Estimates for ideal, clean interfaces

Compound  Theory  Remark  Work of separation W_sep [J/m2]
Dy(0001) [P63/mmc] on a Hf(0001) [P63/mmc] substrate  ML-predicted r²SCAN+rVV10  -  2.98
P63/mmc ZrNi3(0001) on Pa-3 PdSb2(111)  ML-predicted r²SCAN+rVV10  -  3.02
Rh(110) [Fm-3m] on an YNbO4(010) [C2/c] substrate  ML-predicted r²SCAN+rVV10  this method failed a lab check: work of separation  1.09
Co(110) [Fm-3m] on a TaS3(10-1) [P21/m] substrate  ML-predicted r²SCAN+rVV10  -  2.06
MgSiN2(100) [Pna21] on a GaTe(20-1) [C2/m] substrate  ML-predicted r²SCAN+rVV10  -  0.4
RuAl(110) on Nb2C(01−12) (anti-CdI2 structure)  ML-predicted r²SCAN+rVV10  this method has passed no lab check, and failed one on pairs that react  3.77
LaB6(111) [Pm-3m] on a Sb2Te(0001) [P-3m1] substrate  ML-predicted r²SCAN+rVV10  -  0.57
R3m BaTiO3(11-20) on C2/m HgCdO2(100)  ML-predicted r²SCAN+rVV10  -  1.03
Ru5Si3(110) [Pbam] on a CuBr(110) [F-43m] substrate  ML-predicted r²SCAN+rVV10  this method failed a lab check: work of separation  1.75
R-3m Sr2NI(10-11) on Pnma Sb2S3(101)  ML-predicted r²SCAN+rVV10  -  0.52
interface between Sr(001) and TiSi2(010) (C49 structure)  ML-predicted r²SCAN+rVV10  this method has passed no lab check, and failed one on pairs that react  1.67
CdSe(111)A [F-43m] on a BaMg2P2(0001) [P-3m1] substrate  ML-predicted r²SCAN+rVV10  -  1.06
interface between Y(0001) and Si3N4(10−10) (α-silicon nitride structure)  ML-predicted r²SCAN+rVV10  this method failed its lab check  3.57
Fm-3m Ir(110) on Im-3m Ir3Ge7(100)  ML-predicted r²SCAN+rVV10  -  3.93
interface between Ca(111) and NiSi(210) (MnP type)  ML-predicted r²SCAN+rVV10  this method has passed no lab check, and failed one on pairs that react  2.6
ZrRu(100) [Pm-3m] on a Rb2PtS2(001) [Immm] substrate  ML-predicted r²SCAN+rVV10  this method failed a lab check: work of separation  0.67